Estimates, from a fitted model

# ML-estimated bandgap [eV]; ML-estimated modulus of compression [GPa]; ML-estimated Young modulus [GPa]; ML-estimated fusion temperature [K]; ML-estimated Debye temperature [K]
HfS$_{1.88}$Te$_{0.12}$ is 1.36 38.6 62 1735 230
Cd$_{3}$Sb$_{1.8}$Bi$_{0.2}$ is 0.18 46.1 35 705 144
CrLuN$_{3}$ is 1.28 134 200 1803 438
Na3Ta0.75Sb0.25O4 (I-43m) is 4.15 75 110 1586 423
Ag3VTe3.71Se0.29 is 0.60 21.1 23 857 132
Ba$_{2}$Sr$_{1.5}$Ca$_{0.5}$B$_{4}$O$_{10}$ is 5.63 67 78 1540 361
CuLa$_{2}$Cs$_{2}$Br$_{2}$Cl$_{8}$ is 3.11 18.4 23 832 159
RhBe$_{2}$NaRb$_{2}$F$_{10}$ is 3.44 38.8 51 961 325
Tl0.95Na0.05CeSe2 is 1.57 39.7 52 1519 175
Cr$_{0.1}$Mo$_{0.9}$O$_{3}$ is 2.62 46.1 80 964 381
Li$_{0.85}$H$_{0.15}$Ta$_{3}$Sb$_{4}$O$_{12}$ is 3.41 61 90 1369 312
CdK$_{2}$Ge$_{3}$Te$_{8}$ is 1.15 16.6 23 771 141
LiMgP0.7V0.3O4 is 3.66 93 140 1371 647
Al$_{0.01}$OGe$_{0.99}$ is 2.20 37.9 68 991 358
Cu$_{4}$N$_{6}$O$_{19}$ is 3.28 16.0 27 505 260
La$_{2}$ZnSrO$_{5}$ is 4.75 117 150 1993 393
MgTeSe$_{2}$ is 1.27 31.8 43 881 201
GaAlBa$_{2}$S$_{5}$ is 3.57 45.9 60 1482 264
TeTa$_{2}$O$_{4}$ is 1.42 90 120 1612 274
C$_{4}$BrN$_{3}$ClF$_{5}$ is 4.90 7.7 11 281 171
Bi$_{2}$BaS$_{4}$ is 1.32 31.0 45 1181 188
GaN0.95As0.05 is 2.78 189 270 2114 610
Cs$_{1.3}$Rb$_{0.7}$Te (Pnma, no. 62) is 3.21 11.1 13 921 103
HgNb$_{3}$MgK$_{3}$Te$_{11}$ is 0.84 20.1 27 961 141